According to ML-r²SCAN with HSE06's shift, amorphous Si78Sc22 oxynitride with 36% N (remark: a learned potential made the glass; this method failed a lab check) has a predicted optical gap E_opt from Tauc extrapolation of 4.71 eV. According to ML-r²SCAN with HSE06's shift, amorphous Al78B22 oxynitride with 25% N (remark: a learned potential made the glass; this method failed a lab check) has a predicted optical gap E_opt from Tauc extrapolation of 5.18 eV.